Estimated by a model fitted to DFT

the orthorhombic Cu₂GeTe₃ (121)/hexagonal Ti₂AlC (0001) interface was studied in ML-estimated r2SCAN+rVV10, where its work of separation equals 3.24 J/m².
the monoclinic MoO₂ (100)/D022 NbGa₃ (101) interface was studied in ML-estimated r2SCAN+rVV10, where its work of separation equals 1.95 J/m².
Within ML-estimated r2SCAN+rVV10, the bcc Li (100)/L12 ThRh₃ (100) interface is found to have a work of separation of 3.14 J/m².
Within ML-estimated r2SCAN+rVV10, the orthorhombic CuTe (001)/tetragonal Sn (100) interface is found to have a work of separation of 0.39 J/m².
Within ML-estimated r2SCAN+rVV10, Fm-3m HoAs(100) on R-3m NaErS2(10-14) (remark: this method failed a lab check: work of separation) is found to have a work of separation of 1.35 J/m².
Within ML-estimated r2SCAN+rVV10, the orthorhombic ZrTe₅ (010)/cubic Ir (100) interface is found to have a work of separation of 1.96 J/m².
P-4m2 InGaSb2(100) [zincblende (110)] on Fm-3m NaCl(110) was studied in ML-estimated r2SCAN+rVV10, where its work of separation equals 0.23 J/m².
Within ML-estimated r2SCAN+rVV10, the hexagonal Ti (0001)/fcc Ac (111) interface is found to have a work of separation of 2.59 J/m².
Within ML-estimated r2SCAN+rVV10, the trigonal Ag₂F (011̄1)/tetragonal Na₂HgO₂ (001) interface (remark: this method failed a lab check: work of separation) is found to have a work of separation of 0.47 J/m².
the Ag (001)–YAlO₃ (100) interface was studied in ML-estimated r2SCAN+rVV10 (remark: this method failed a lab check: a work of adhesion's change between two substrates), where its work of separation equals 0.93 J/m².
Cmc21 HfGeTe4(010) on Pm-3m KMgH3(110) was studied in ML-estimated r2SCAN+rVV10, where its work of separation equals 0.49 J/m².
Within ML-estimated r2SCAN+rVV10, the tetragonal W₂B (101)/cubic Ca (100) interface is found to have a work of separation of 2.28 J/m².
Within ML-estimated r2SCAN+rVV10, the antiperovskite Ti₃AlN (100)/tetragonal CuAl₂ (110) interface is found to have a work of separation of 2.61 J/m².
the rhombohedral B₆P (0001)/cubic ZrO₂ (111) interface was studied in ML-estimated r2SCAN+rVV10, where its work of separation equals 2.26 J/m².
Within ML-estimated r2SCAN+rVV10, Pm-3m BaSnO3(100) on Fm-3m KH(100) is found to have a work of separation of 2.03 J/m².
the fcc Ac (111)/orthorhombic Cu₃Ge (001) interface was studied in ML-estimated r2SCAN+rVV10, where its work of separation equals 2.4 J/m².
P6/mmm LaGa2(10-11) on P42/mnm GeO2(110) was studied in ML-estimated r2SCAN+rVV10 (remark: this method failed a lab check: work of separation), where its work of separation equals 1.55 J/m².
Within ML-estimated r2SCAN+rVV10, the fcc Ni (110)/hexagonal LaSeF (101̄0) interface (remark: this method failed a lab check: work of separation) is found to have a work of separation of 0.63 J/m².
Pm-3m YPt3(110) on Pnma TiSi(001) was studied in ML-estimated r2SCAN+rVV10, where its work of separation equals 4.3 J/m².
the cubic NiAl (110)/tetragonal KInTe₂ (110) interface was studied in ML-estimated r2SCAN+rVV10 (remark: this method failed a lab check: work of separation), where its work of separation equals 0.94 J/m².
Within ML-estimated r2SCAN+rVV10, the bcc Mo (111)/orthorhombic LaRh (010) interface is found to have a work of separation of 2.74 J/m².
Within ML-estimated r2SCAN+rVV10, the hexagonal AlB₂ (0001)/trigonal SrZn₂P₂ (0001) interface (remark: this method failed a lab check: work of separation) is found to have a work of separation of 1.06 J/m².
the Nb (110)–Mo₅Si₃ (101) interface was studied in ML-estimated r2SCAN+rVV10 (remark: this method has passed no lab check, and failed one on pairs that react), where its work of separation equals 4.46 J/m².
the orthorhombic GeS (100)/hexagonal CdS (112̄0) interface was studied in ML-estimated r2SCAN+rVV10, where its work of separation equals 0.31 J/m².
Within ML-estimated r2SCAN+rVV10, the tetragonal TiAlN₂ (001) [rock salt (100)]/rhombohedral B₆P (101̄1) interface (remark: this method failed a lab check: work of separation) is found to have a work of separation of 2.37 J/m².
Within ML-estimated r2SCAN+rVV10, P-3m1 BaMg2Sb2(0001) on Fddd RuGa2(001) is found to have a work of separation of 1.64 J/m².
the tetragonal Ta₂Si (211)/hexagonal WN (101̄0) interface was studied in ML-estimated r2SCAN+rVV10, where its work of separation equals 3.1 J/m².
Within ML-estimated r2SCAN+rVV10, the cubic Ni₃Ge (111)/hexagonal WC (112̄0) interface is found to have a work of separation of 4.19 J/m².
Within ML-estimated r2SCAN+rVV10, the cubic AuZn (111)/cubic Pd₁₃Te₃ (111) interface is found to have a work of separation of 3.26 J/m².
the Sr (111)–PtSi (210) interface was studied in ML-estimated r2SCAN+rVV10 (remark: this method has passed no lab check, and failed one on pairs that react), where its work of separation equals 2.27 J/m².
Within ML-estimated r2SCAN+rVV10, the delafossite PtCoO₂ (0001)/tetragonal MnAl (201) interface is found to have a work of separation of 5.8 J/m².
the L21 Co₂FeAl (100)/orthorhombic KO (111) interface was studied in ML-estimated r2SCAN+rVV10 (remark: this method failed a lab check: work of separation), where its work of separation equals 0.39 J/m².